Values estimated by a neural network:

Yttrium at the tellurium position (Y_{Te}) in Na8Pd4TeS7 (P1, #1) was studied in ML-r2SCAN+rVV10 with HSE06 band edges (remark: further charges may be stable), where its (+/0) defect level above the top of the valence band equals 0.85 eV.
Within ML-r2SCAN+rVV10 with HSE06 band edges, an arsenic-on-selenium antisite defect (As_{Se}) in ScAsSe3 (Pnma, #62) (remark: further charges may be stable) is found to have a (+/0) defect level above the top of the valence band of 0.31 eV.
Iodine at the selenium position (I_{Se}) in cubic RuSe2 was studied in ML-r2SCAN with HSE06 band edges (remark: further charges may be stable), where its (+/0) defect level above the top of the valence band equals 1.19 eV.
Within ML-r2SCAN with HSE06 band edges, barium at the silver position (Ba_{Ag}) in YAgSiS4 (P1, #1) (remark: further charges may be stable) is found to have a (+/0) defect level above the top of the valence band of 2.68 eV.
Within ML-HSE, S on N's site in MgHfN2 (I41/amd) (remark: further charges may be stable) is found to have a (+/0) defect level above the top of the valence band of 1.78 eV.
Within ML-r2SCAN with HSE06 band edges, Se on Ga's site in Ga2Se3 (P61) (remark: further charges may be stable) is found to have a (+/0) defect level above the top of the valence band of 0.54 eV.
Within ML-DD-RSH-CAM, lanthanum at the strontium position (La_{Sr}) in Sr(NO3)2 (Pa-3, #205) (remark: further charges may be stable) is found to have a (+/0) defect level above the top of the valence band of 6.58 eV.
Chlorine at the oxygen position (Cl_{O}) in ZnMo2O7 (P2_1, #4) was studied in ML-HSE (remark: further charges may be stable), where its (+/0) defect level above the top of the valence band equals 3.36 eV.
Promethium at the copper position (Pm_{Cu}) in wurtzite-stannite Cu2HgSiSe4 was studied in ML-HSE (remark: further charges may be stable; 4f levels left out), where its (+/0) defect level above the top of the valence band equals 1.01 eV.
Fluorine at the selenium position (F_{Se}) in Rb2Se2 (P-62m, #189) was studied in ML-HSE (remark: further charges may be stable), where its (+/0) defect level above the top of the valence band equals 0.52 eV.
Within ML-HSE, O on As's site in GaAs (P63mc) (remark: further charges may be stable) is found to have a (+/0) defect level above the top of the valence band of 0.70 eV.
Cl on Se's site in WSe2 (P63/mmc) was studied in ML-HSE (remark: further charges may be stable), where its (+/0) defect level above the top of the valence band equals 1.14 eV.
Within ML-HSE, a strontium self-interstitial (Sr_{i}) in SrZrN2 (R-3m, #166) (remark: further charges may be stable) is found to have a (+/0) defect level above the top of the valence band of 1.19 eV.
Within ML-HSE, hydrogen in an interstitial position (H_{i}) in LuIO4 (I4_1/a, #88) (remark: further charges may be stable) is found to have a (+/0) defect level above the top of the valence band of 2.58 eV.
Within ML-r2SCAN with HSE06 band edges, an oxygen self-interstitial (O_{i}) in Ba8Ga10O5(BO3)12 (P-1, #2) (remark: further charges may be stable) is found to have a (+/0) defect level above the top of the valence band of 1.10 eV.
Gd on Sr's site in SrS (Fm-3m) was studied in ML-HSE (remark: further charges may be stable; 4f levels left out), where its (+/0) defect level above the top of the valence band equals 3.44 eV.
Within ML-DD-RSH-CAM, hydrogen in an interstitial position (H_{i}) in ScAsO4 (P-1, #2) (remark: further charges may be stable) is found to have a (+/0) defect level above the top of the valence band of 5.43 eV.
Within ML-HSE, a magnesium self-interstitial (Mg_{i}) in Mg2TeS (P3m1, #156) (remark: further charges may be stable) is found to have a (+/0) defect level above the top of the valence band of 2.31 eV.
Within ML-PBE0, carbon at the aluminum position (C_{Al}) in Al2O3 (R-3c, #167) (remark: further charges may be stable) is found to have a (+/0) defect level above the top of the valence band of 4.88 eV.
Within ML-r2SCAN with HSE06 band edges, germanium at the gallium position (Ge_{Ga}) in LiNbCoGa (F-43m, #216) (remark: further charges may be stable) is found to have a (+/0) defect level above the top of the valence band of 1.20 eV.
B on Si's site in SiSe2 (Ibam) was studied in ML-HSE (remark: further charges may be stable), where its (+/0) defect level above the top of the valence band equals 0.21 eV.
Within ML-HSE, Co on Mg's site in MgS (Fm-3m) (remark: further charges may be stable) is found to have a (+/0) defect level above the top of the valence band of 0.35 eV.
Within ML-r2SCAN with HSE06 band edges, nickel at the gallium position (Ni_{Ga}) in GaAlAs2 (R3m, #160) (remark: further charges may be stable) is found to have a (+/0) defect level above the top of the valence band of 0.06 eV.
Within ML-HSE, tungsten at the tantalum position (W_{Ta}) in Ca3Ta5Tl3O18 (R-3m, #166) (remark: further charges may be stable) is found to have a (+/0) defect level above the top of the valence band of 1.76 eV.
Within ML-HSE, a silicon-on-lutetium antisite defect (Si_{Lu}) in Lu2Si4O11 (C2/c, #15) (remark: further charges may be stable) is found to have a (+/0) defect level above the top of the valence band of 4.64 eV.
Fluorine at the selenium position (F_{Se}) in Ag3AsSe4 (P-42m, #111) was studied in ML-DD-RSH-CAM (remark: further charges may be stable), where its (+/0) defect level above the top of the valence band equals 0.57 eV.
Within ML-HSE, F on Se's site in La2Ag2O2TeSe (P4mm) (remark: further charges may be stable) is found to have a (+/0) defect level above the top of the valence band of 0.91 eV.
Within ML-HSE, an aluminum self-interstitial (Al_{i}) in BeGaAlTiO6 (Cm, #8) (remark: further charges may be stable) is found to have a (+/0) defect level above the top of the valence band of 4.05 eV.
Within ML-r2SCAN with HSE06 band edges, N on S's site in Zn(SCN)2 (C2/c) (remark: further charges may be stable) is found to have a (+/0) defect level above the top of the valence band of 0.38 eV.
Within ML-HSE, a sulfur-on-tellurium antisite defect (S_{Te}) in Cs2Zn3Te2S2 (Ima2, #46) (remark: further charges may be stable) is found to have a (+/0) defect level above the top of the valence band of 0.01 eV.
A platinum-on-strontium antisite defect (Pt_{Sr}) in Sr4PtTi2O10 (Cmce, #64) was studied in ML-HSE (remark: further charges may be stable), where its (+/0) defect level above the top of the valence band equals 1.01 eV.
Within ML-r2SCAN with HSE06 band edges, strontium at the boron position (Sr_{B}) in BAsO3 (P-1, #2) (remark: further charges may be stable) is found to have a (+/0) defect level above the top of the valence band of 1.27 eV.